compound, symmetry, theory, offset of the lowest direct gap above the band gap computed with DD-r²SCANH [eV]
rhombohedral Ba5OSe4, #166, ML-DD-r2SCANH with spin-orbit coupling, 0.067
orthorhombic Bi3SbAs2, #36, ML-DD-r2SCANH with spin-orbit coupling, 0.111
monoclinic In2AlTe3, #12, ML-DD-r2SCANH with spin-orbit coupling, 0.076
orthorhombic Sc2HfS5, #63, ML-DD-r2SCANH with spin-orbit coupling, 0.166
triclinic Hg2ZnPSCl, #2, ML-DD-r2SCANH with spin-orbit coupling, 0.065
orthorhombic Bi4Sb2O9, #39, ML-DD-r2SCANH with spin-orbit coupling, 0.110
Ba2Y2Ti2AlGaO12, P21/c, ML-DD-r2SCANH with spin-orbit coupling, 0.023
rhombohedral YGaF6, #148, ML-DD-r2SCANH with spin-orbit coupling, 0.012
monoclinic Zn8WTe7O32, #5, ML-DD-r2SCANH with spin-orbit coupling, 0.016
orthorhombic LiMgGaSe3, #20, ML-DD-r2SCANH with spin-orbit coupling, 0.001
tetragonal MgHg2CdS4, #121, ML-DD-r2SCANH with spin-orbit coupling, 0.000
C5H6O3, P212121, ML-DD-r2SCANH with spin-orbit coupling, 0.027
cubic Ag2WO4, #227, ML-DD-r2SCANH with spin-orbit coupling, 0.014
Zn3LaN3, P321, ML-DD-r2SCANH with spin-orbit coupling, 0.010
orthorhombic MgAl2Zn3Hg2Se9, #43, ML-DD-r2SCANH with spin-orbit coupling, 0.000
monoclinic Os4ZnAl6Ge, #5, ML-DD-r2SCANH with spin-orbit coupling, 0.286